Estimates, from a fitted model

ML-estimated Debye characteristic temperature [K]:
LaTiN11: 316
GdFeW intermetallic: 249
SrPLi2.7Pd0.3: 322
TmSnPt intermetallic [P-62m, #189]: 250
Na3AlP2O8: 527
NaAg3Ru4Cl12: 174
Bi1.37Sb0.55F0.04Pt0.96: 195
CeSi2W2C: 358
BaSc2Co2Pt10Pd8: 264
europium holmium beryllium antimonide EuHo2Be2Sb4: 231
PrBiGa intermetallic: 202
HoRh3B1.8Si0.2: 468
VSeO: 264
Ga2Ni intermetallic: 341
DySn2Pd5 intermetallic: 226
PdFeGa3EuP: 276